Task: estimate the ML-DFT-r2SCAN result for MgNiRhZn in F-43m.
Answer: interband ε2 (0.5 eV) 25

Q: What does ML-DFT-r2SCAN give for CaCuGe2Pt in I-4m2?
A: The interband ε2 (0.5 eV) is 48.

Task: estimate the ML-DFT-r2SCAN result for CaCoY in Imma.
Answer: interband ε2 (0.5 eV) 46

Q: What does ML-DFT-r2SCAN give for BiGdInPd7Sc in Amm2?
A: The interband ε2 (0.5 eV) is 64.

Q: What does ML-DFT-r2SCAN give for RhSc6Ta2 in Cc?
A: The interband ε2 (0.5 eV) is 72.

Q: What does ML-DFT-r2SCAN give for InNi4Pd in C2/m?
A: The interband ε2 (0.5 eV) is 89.

Task: estimate the ML-DFT-r2SCAN result for FeMo2Nb in Fm-3m.
Answer: interband ε2 (0.5 eV) 91

Q: What does ML-DFT-r2SCAN give for ordered Ru3Ge0.5Si0.5 in P4/mmm?
A: The interband ε2 (0.5 eV) is 72.